Every entry in this file is a machine-learned estimate of what the listed functional would return, not a calculated or measured result. Some random noise has been added.

The value we adopt for the ML-estimated HSE06 binding energy for neutral pair from neutral constituents (positive = bound) of a nearest-neighbor Zn(i)–Ag(Si) pair in 4H-carborundum is 4.0 eV.
We consider a film of Co(0001) on rutile-type TiO<sub>2</sub>(100) with a sheet density of 8.6e14 B atoms per cm² at the interface (remark: not checked against measurements), for which the ML-estimated r2SCAN work of separation (relaxed separated slabs minus the joined interface, per unit area, with the impurity on its preferred side) is 1.0 J/m2.
Q: What is the ML-estimated r2SCAN+rVV10 work of separation for ReB<sub>2</sub>(10-10) covered first with Cl at 0.64 monolayer coverage and then with Ir(111) (remark: this method has passed no lab check, and failed one on pairs that react)? A: 0.6 J/m2.
Question: For substitutional C on the Si site at the SiGe(001) face beneath a layer of a-Si<sub>0.6</sub>Ca<sub>0.4</sub>O<sub>1.16</sub>N<sub>0.29</sub> (remark: an idealized interface; a learned potential made the glass), what is the dopant segregation energy in ML-estimated r2SCAN? Answer: about -1.23 eV.
Turning to Pt replacing Si paired with Na replacing Ge (Pt_Si–Na_Ge) in zinc-blende Si0.5Ge0.5 (ordered alloy structure), the ML-estimated HSE06 pairing energy (positive = bound) for neutral pair from neutral constituents amounts to 1.43 eV.
Density functional theory with ML-estimated r2SCAN puts the relaxed work of adhesion for TiAl(101) deposited over S impurities at 6.6e14 cm⁻² on Ti-terminated Ti<sub>5</sub>Si<sub>3</sub>(10-11) (remark: not checked against measurements) at 1.60 J/m2.
As for interstitial Ag next to interstitial Ta in zinc-blende SiGe (F-43m, an ordered alloy), the binding energy (positive if they attract) (between neutral defects) with ML-estimated HSE06 comes out at 0.6 eV.
For a pair made of a vanadium interstitial and W incorporated on the Ge sublattice in zinc-blende SiGe (ordered alloy phase), the E_bind for neutral pair from neutral constituents (positive if bound) at the ML-estimated HSE06 level of theory is 2.2 eV.
The ML-estimated r2SCAN functional places the best-site segregation energy (interface minus semiconductor interior) for an extra Ti atom between lattice sites where HfSi (FeB type) meets SiGe(001) (remark: an idealized interface) at about -1.9 eV.
According to ML-estimated r2SCAN, the bulk-to-interface segregation energy for a single Co interstitial at the boundary between Ge(001) and a film of CoSi<sub>2</sub> (fluorite type) (remark: an idealized interface) equals -3.21 eV.
For the interface between Cu(111) and RuO<sub>2</sub>(110) containing F at a dose of 1.1e15 cm^-2 (remark: not checked against measurements), we find the ML-estimated r2SCAN relaxed work of adhesion to be 0.94 J/m2.
The binding energy (positive if they attract) (between neutral defects) that ML-estimated HSE06 assigns to a pair made of Al in an interstitial position and an Y substitutional on Ge in zinc-blende SiGe (ordered alloy structure) is 2.55 eV.
The ML-estimated r2SCAN+rVV10 result for the interfacial work of separation of Al(001) deposited over 4.4e14 atoms/cm² of B on HfC(110) (remark: this method has passed no lab check, and failed one on pairs that react) is 2.75 J/m2.
The ML-estimated HSE06 functional places the association energy for neutral defects (positive means attraction) for the complex formed by an interstitial palladium atom and an interstitial tantalum atom in diamond cubic silicon (Fd3̄m, #227) at 1.02 eV.
Method: ML-estimated r2SCAN+rVV10; property: interfacial work of separation; structure: the W(110)/B-terminated HfB<sub>2</sub>(0001) interface after the addition of 4.7 atoms of H per square nanometre (remark: this method has passed no lab check, and failed one on pairs that react); value: about 4.76 J/m2.
